Estimated by a model fitted to DFT

* cubic TbAs(100)/hexagonal WN(10-10) interface: ML-r²SCAN+rVV10 interfacial work of separation 1.31 J/m2
* cubic Si(100)/cubic UO3(100) interface: ML-r²SCAN+rVV10 interfacial work of separation 1.57 J/m2
* tetragonal Mo3B2(201)/orthorhombic BaAg2(112) interface: ML-r²SCAN+rVV10 interfacial work of separation 2.16 J/m2
* TiSi2(021) [Cmcm]/orthorhombic DyCl3(010) interface: ML-r²SCAN+rVV10 (remark: this method failed a lab check: work of separation) interfacial work of separation 0.25 J/m2
* tetragonal Nb5Si3(101)/orthorhombic LaInO3(110) interface: ML-r²SCAN+rVV10 (remark: this method failed a lab check: work of separation) interfacial work of separation 2.74 J/m2
* cubic HoTe(100)/hexagonal AuSn(10-11) interface: ML-r²SCAN+rVV10 interfacial work of separation 1.45 J/m2
* P4132 Mo3Al2C(100) on Fm-3m SrSe(100): ML-r²SCAN+rVV10 (remark: this method failed a lab check: work of separation) interfacial work of separation 1.08 J/m2
* orthorhombic CaAg(010)/cubic Al(111) interface: ML-r²SCAN+rVV10 interfacial work of separation 1.47 J/m2
* hexagonal Mo2GaC(0001)/orthorhombic GeF2(101) interface: ML-r²SCAN+rVV10 (remark: this method failed a lab check: work of separation) interfacial work of separation 1.74 J/m2
* orthorhombic ZnCl2(100)/monoclinic BiVO4(110) interface: ML-r²SCAN+rVV10 interfacial work of separation 0.67 J/m2
* hexagonal WC(11-20)/rhombohedral Y6WO12(10-11) interface: ML-r²SCAN+rVV10 (remark: this method failed a lab check: work of separation) interfacial work of separation 2.68 J/m2
* rhombohedral Bi2Se3(0001)/cubic ZrO2(110) interface: ML-r²SCAN+rVV10 interfacial work of separation 0.52 J/m2
* cubic ThN(111)/trigonal ZrTe2(0001) interface: ML-r²SCAN+rVV10 interfacial work of separation 1.5 J/m2
* tetragonal YB4(001)/cubic Nb3Ge(100) interface: ML-r²SCAN+rVV10 interfacial work of separation 4.53 J/m2
* Au(001)/V2C(111) interface: ML-r²SCAN+rVV10 (remark: this method has passed no lab check, and failed one on pairs that react) interfacial work of separation 3.2 J/m2
* cubic CuS2(110)/orthorhombic TaB(010) interface: ML-r²SCAN+rVV10 interfacial work of separation 4.43 J/m2
* P63/mmc ZrNi3(0001) on P63/mmc LiO(0001): ML-r²SCAN+rVV10 (remark: this method failed a lab check: work of separation) interfacial work of separation 1.41 J/m2
* tetragonal ZnSb2O6(100)/cubic NaF(100) interface: ML-r²SCAN+rVV10 interfacial work of separation 0.28 J/m2
* tetragonal HfO2(001)/rhombohedral AlF3(01-12) interface: ML-r²SCAN+rVV10 interfacial work of separation 1.57 J/m2
* tetragonal YB4(100)/tetragonal Co2B(110) interface: ML-r²SCAN+rVV10 interfacial work of separation 3.8 J/m2
* P63/mmc Ru(0001) on Pm-3m HfRu(100): ML-r²SCAN+rVV10 interfacial work of separation 5.16 J/m2
* monoclinic HfZrO4(001) [ferroelectric hafnia (100)]/rhombohedral BaSiF6(10-10) interface: ML-r²SCAN+rVV10 interfacial work of separation 0.47 J/m2
* Sr(111)/tungsten carbide-type TaN(10−10) interface: ML-r²SCAN+rVV10 (remark: this method has passed no lab check, and failed one on pairs that react) interfacial work of separation 2.02 J/m2
* cubic Nb3Sn(111)/rhombohedral Ca2PI(0001) interface: ML-r²SCAN+rVV10 (remark: this method failed a lab check: work of separation) interfacial work of separation 0.51 J/m2